formula & method & minimum interfacial distance [Å] \\
\hline
Pt (111) on a tetragonal Nb (110) substrate & ML-r2SCAN+rVV10 & 2.58 \\
GeS (100) on an Ag$_{2}$SiS$_{3}$ (001) substrate & ML-r2SCAN+rVV10 & 2.68 \\
GaS (0001) on a cubic LaAlO$_{3}$ (110) substrate, coincidence cell 2 & ML-r2SCAN+rVV10 & 2.98 \\
Pt$_{2}$Si (101) on a ScPd$_{3}$ (110) substrate & ML-r2SCAN+rVV10 & 2.47 \\
P63/mmc BaNiO3(10-10) on Fm-3m Cs2ZrCl6(100) & ML-r2SCAN+rVV10 & 3.10 \\
TiS$_{3}$ (001) on a Cu$_{2}$HgGeS$_{4}$ (001) substrate & ML-r2SCAN+rVV10 & 2.37 \\
BaWO$_{4}$ (101) on a La$_{2}$BiO$_{2}$ (101) substrate, coincidence cell 4 & ML-r2SCAN+rVV10 & 2.47 \\
BaSnO$_{3}$ (110) on a Rb$_{2}$P$_{3}$ (111) substrate & ML-r2SCAN+rVV10 & 2.58 \\
Ti$_{8}$C$_{5}$ (01$\bar{1}$2) on a Ti$_{3}$InN (100) substrate & ML-r2SCAN+rVV10 & 2.00 \\
Al (110) on a GdTaO$_{4}$ (010) substrate & ML-r2SCAN+rVV10 & 1.85 \\
Pmn21 Ag3PS4(110) on R-3m MgCN2(01-12) & ML-r2SCAN+rVV10 & 2.41 \\
NaBr (100) on a NaYS$_{2}$ (10$\bar{1}$4) substrate & ML-r2SCAN+rVV10 & 2.88 \\